Fd-3m MgCu2(110) on P-4m2 AlInAs2(100) [zincblende (110)] by ML-r²SCAN+rVV10 with HSE06 band edges (remark: this method failed a lab check) => electron injection barrier 0.63 eV
a-Co–Fe–Al–B (52 at.% Co, 21 at.% Fe, 17 at.% Al and 10 at.% B) by ML-r²SCAN (remark: a learned potential made the glass) => formation energy per atom -0.06 eV/atom
amorphous Sr69Si24Hf7 oxide by ML-r²SCAN+rVV10 (remark: a learned potential made the glass) => formation energy per atom -3.25 eV/atom
LaAl0.75Sc0.25O3/NaTa0.5Sb0.5O3 on SrZr0.5Ti0.5O3(001) by an ML model of a dielectric-dependent hybrid+SOC (remark: this method failed a lab check) => valence band lineup (LaAl0.75Sc0.25O3 measured from NaTa0.5Sb0.5O3) 0.34 eV